ML-r2SCAN+rVV10 gives hexagonal MoS<sub>2</sub>(0001) grown on BaMoO<sub>4</sub>(001) an interface dipole of 0.10 eV.
ML-r2SCAN+rVV10 gives Ti<sub>3</sub>Al(0001) grown on LiF(100) an interface dipole of 2.18 eV.
ML-r2SCAN+rVV10 gives HfSiS(001) grown on CuInS<sub>2</sub>(101) an interface dipole of -0.23 eV.
ML-r2SCAN+rVV10 predicts that Ni<sub>3</sub>C(01-12) grown on SiO<sub>2</sub>(100) [P4<sub>1</sub>2<sub>1</sub>2] has an interface dipole of -2.02 eV.
ML-r2SCAN+rVV10 gives P63/mmc Pt2Si3(0001) on P42/mnm SnO2(100) an interface dipole of -1.63 eV.
ML-r2SCAN+rVV10 gives Pm-3m ZrRh3(110) on Pm-3m LaAlO3(110), fit 2 an interface dipole of 0.41 eV.
ML-r2SCAN+rVV10 gives Nd<sub>2</sub>O<sub>2</sub>S(01-11) grown on AlN(10-10) an interface dipole of -0.80 eV.
ML-r2SCAN+rVV10 predicts that NiTiO<sub>3</sub>(0001) grown on SnSe<sub>2</sub>(0001) has an interface dipole of -0.02 eV.
ML-r2SCAN+rVV10 predicts that ErAs(100) grown on KZnF<sub>3</sub>(100) has an interface dipole of 0.50 eV.
ML-r2SCAN+rVV10 gives Si<sub>2</sub>CN<sub>4</sub>(100) grown on BiOBr(001) an interface dipole of 0.66 eV.
ML-r2SCAN+rVV10 gives FeCo(110) on top of Ag2BaSnSe4(100) an interface dipole of 0.05 eV.
ML-r2SCAN+rVV10 predicts that Sr<sub>2</sub>PdO<sub>3</sub>(001) grown on Ca<sub>2</sub>Ge(100) has an interface dipole of -0.18 eV.